Task: estimate the ML-r2SCAN result for Y3ZrS2 (R-3m).
Answer: shear modulus 40.5 GPa